| compound | space group | system | functional | remark | result |
|---|---|---|---|---|---|
| a-ZrO2 covered by Ca3Ti, with 7 interfacial O atoms per nm² | - | - | ML-r2SCAN | a learned potential made the glass | work per unit area to separate the interface without relaxation 3.50 J m-2 |
| Y3TmV12Zn36 | R3m, no. 160 | - | ML-r2SCAN | - | K0 102 GPa |
| Al0.0625Ga0.9375As0.125Sb0.875/In0.6875Ga0.3125P0.6875Sb0.3125 heterojunction on GaSb(110) | - | - | ML-HSE06 + SOC | this method failed a lab check | conduction band offset ΔEc (positive if lower in Al0.0625Ga0.9375As0.125Sb0.875) -0.46 eV |
| C4H10ONBr | P21/c, no. 14 | (001) facet, from the bulk band edges | ML-HSE06 | - | VBM depth below vacuum 6.94 eV |
| Ra2CaAg2CuF14 | C2/c, no. 15 | - | ML-r2SCAN | - | CBM effective mass 22.9 m0 |
| Ga7Pt14Rh10 | I-42m | (101) surface | ML-r2SCAN | - | meta-GGA (r2SCAN) adsorption energy for *O 0.42 eV |
| LiInF4 | P2/c, no. 13 | (100) facet, from the bulk band edges | ML-HSE06 | - | VBM depth below vacuum 11.01 eV |
| AgIn2AsSe2 | I-4m2 | B on In's site | ML-r2SCAN+rVV10 with HSE06 band edges | further charges may be stable | E(0/-1) - E_VBM 0.74 eV |
| La4InS3 | I4/mmm | - | ML-r2SCAN | - | ρ(300 K) 34.6 micro-ohm cm |
| In2Pd | Immm, no. 71 | - | ML-r2SCAN | - | free-carrier plasma frequency 7.07 eV |
| LiGeF6 | P1, no. 1 | - | ML-r2SCAN | without LO-TO splitting | highest Γ-point phonon frequency 703 1/cm |
| AgBe2AlSe4 | I-42m, no. 121 | (001) facet, from the bulk band edges | ML-HSE06 | - | VBM depth below vacuum 6.11 eV |